# ML estimates for possibly hypothetical materials (not calculations)

cerium lithium arsenide (CeLi4As12) [Im-3]
functional: ML-r2SCAN
speed of sound (longitudinal): 3.87 km s⁻¹

VIn2 [Pnma]
functional: ML-r2SCAN
speed of sound (longitudinal): 4.19 km s⁻¹

Mn4Cu2Ga3 intermetallic [Immm]
functional: ML-r2SCAN
speed of sound (longitudinal): 4.80 km s⁻¹

MgPdZn2In [Cmcm]
functional: ML-r2SCAN
speed of sound (longitudinal): 4.19 km s⁻¹

lithium copper tin germanide (Li2Cu2SnGe3) [P4/mmm]
functional: ML-r2SCAN
speed of sound (longitudinal): 4.03 km s⁻¹

lanthanum yttrium aluminum oxide (La15Y3Al2O30) [P-43m]
functional: ML-r2SCAN
speed of sound (longitudinal): 5.68 km s⁻¹

rubidium cobalt cadmium telluride (RbCoCdTe3) [Cmcm]
functional: ML-r²SCAN+rVV10
speed of sound (longitudinal): 2.59 km s⁻¹

Li9In9Cu2Ir intermetallic [Im-3]
functional: ML-r2SCAN
speed of sound (longitudinal): 3.75 km s⁻¹